All results below come from a machine-learned surrogate that estimates what the named method would give; none is a calculation or measurement. Some random noise has been added.

The ML-r2SCAN meta-GGA number for the impurity-modified work of separation of an interface holding boron at a coverage of 2/3 ML between Co(0001) and Al-terminated V$_2$AlC(0001) (remark: not checked against measurements) is 3.17 J m⁻².
Result for a single silicon atom replacing Ge located at the Ge(110)/FeGe boundary (remark: an idealized interface), ML-r2SCAN meta-GGA level, segregation energy (negative when the best interface site is more stable than a site inside the semiconductor): about -0.3 eV.
The interface segregation energy (lowest-energy interface site minus semiconductor bulk site) obtained with ML-r2SCAN meta-GGA for an extra cobalt atom between lattice sites sitting between the YGa$_6$ film and the SiGe(100) surface (remark: an idealized interface) is -1.3 eV.
The predicted pair binding energy (neutral pair from neutral constituents, energy cost of separating the pair) for a complex of Ru at an interstitial site and Ge-site vanadium in zincblende Si0.5Ge0.5 (ordered mixed crystal), using ML-HSE06 hybrid DFT, is about 1.19 eV.
Our ML-HSE06 hybrid DFT estimate of the pairing energy (neutral pair from neutral constituents, positive if bound) for a B_Mg-Au_i pair in rock salt MgO is 6.4 eV.
For substitutional tellurium in the interfacial region of V$_3$Pt/Ge(111) (remark: an idealized interface), we find the ML-r2SCAN meta-GGA segregation energy (best interface site versus semiconductor bulk, negative values favour pile-up) to be about -2.0 eV.
The binding energy (energy cost of separating the pair) for neutral defects for Re on Si's site next to Ru on Si's site in zinc-blende SiGe (F-43m, an ordered alloy), according to ML-HSE06 hybrid DFT, is 0.42 eV.
With exchange and correlation described by ML-HSE06 hybrid DFT, the binding energy E_b (energy released on pairing) for neutral pair from neutral constituents for a boron–copper defect pair (B_{Si}–Cu_{Ge}) in zinc-blende Si0.5Ge0.5 (F-43m, ordered mixed crystal) is 0.1 eV.
The value we adopt for the ML-r2SCAN meta-GGA segregation energy (negative when the best interface site is more stable than a site inside the semiconductor) of the arsenic-on-Si substitution at the junction of Be and Si(110) (remark: an idealized interface) is -0.54 eV.
ML-HSE06 hybrid DFT complex binding energy for neutral defects (positive means attraction) for S replacing Si paired with Fe in an interstitial position (S$_\text{Si}$–Fe$_\text{i}$) in zinc-blende SiGe (compositionally ordered alloy): 1.0 eV.
In the ML-r²SCAN+rVV10 description of a layer of Au(001) on a substrate of MgGa$_2$O$_4$(001) with 1.2e15 fluorine atoms per square centimetre sandwiched between them (remark: this method failed a lab check: a work of adhesion's change between two substrates), the interfacial work of separation is 1.54 J m⁻².
